crystal, space group, system, functional, remark, result
Rb3GaF6, P21/c, "(10-1) surface, from the bulk band edges", ML-r2SCAN, -, VBM depth below vacuum 7.6 eV
Ta3Nb2Mo2, R-3m, -, ML-r2SCAN, -, predicted band gap 0.0 eV
amorphous Sn86Ga6Al4Zn4 oxide, -, -, ML-r²SCAN+rVV10, a learned potential made the glass, ΔE_form -1.8 eV/atom
Y4InSe3, I4/mmm, -, ML-r²SCAN+rVV10, without LO-TO splitting, maximum zone-center phonon frequency (no LO-TO splitting) 214 1/cm
titanium cerium oxide (Ti2CeO6), P4_2/mnm, -, ML-HSE06, -, predicted band gap 3.3 eV
Gd3SbO3, C2/m, "interstitial O, in the growth that favours it most", ML-r²SCAN with HSE06 band edges, further charges may be stable, formation energy ΔE_f with the Fermi level at the center of the bandgap 0.1 eV
Pm-3m NiAl(110) on Pbca PdS2(001), -, -, ML-r²SCAN+rVV10 with HSE06 band edges, this method failed a lab check, n-type SBH 0.4 eV
bismuth cobalt oxide (BiCo2O6), P-31m, -, ML-r²SCAN+U, -, bulk modulus K 185 GPa
cubic perovskite SrSiO3(210) surface, -, from the bulk band edges, ML-r2SCAN, -, VBM depth below vacuum 5.3 eV
Re(0001) on TiSi2(010) (C54 structure), -, -, ML-r²SCAN+rVV10, this method failed a lab check, work of separation W_sep 4.3 J m-2
C16H26FeN2Si2, P-1, -, ML-r²SCAN+rVV10, -, effective mass of electrons 12 m_e
vanadium nickel silicide (VNi15Si4), P4/mmm, -, ML-r2SCAN, -, bulk modulus K 240 GPa
Nb-Rh-Sc compound NbRh3Sc2, P4/mmm, (103) face, ML-r2SCAN, -, work function Φ 4.0 eV
MgInAlSeS3, Pnma, -, ML-r2SCAN, -, static dielectric constant κ 8
copper gallium tin sulfide (Cu2GaSnS4), I-42m, -, ML-r2SCAN, -, Drude plasma frequency 2.0 eV
strontium zinc oxide (SrZn26O27), F-43m, -, ML-r2SCAN, -, clamped-ion permittivity ε_∞ computed with the r2SCAN functional 4.4
Ba2HgSbO6, Fm-3m, "Sb_Hg + Hg_Sb antisite pair, charge: 0", ML-r2SCAN, -, close anti-site pair energy 0.7 eV
CdIn2Pd2Rh2Se4, P2/m, -, ML-r²SCAN+rVV10, -, bulk modulus K 102 GPa
amorphous Hf51La22Al14Ti13 oxide, -, -, ML-r2SCAN, a learned potential made the glass, low-frequency dielectric constant 20
tin cobalt selenide (SnCo2Se4), C2/m, -, ML-r2SCAN, -, formation energy from the elements -0.3 eV/atom
tantalum gallium rhodium germanide (TaGaRhGe), I-4m2, -, ML-r2SCAN, -, bulk modulus K 179 GPa
Rh(111) on Mo-ended Mo3Si(001) (A15 structure), -, -, ML-r²SCAN+rVV10, this method failed a lab check, work of separation W_sep 4.8 J m-2
C4Pb(100) surface, I4/m, -, ML-r2SCAN, -, work function Φ 4.0 eV
RbCuTeS3, Pbca, -, ML-HSE06, -, predicted band gap 2.1 eV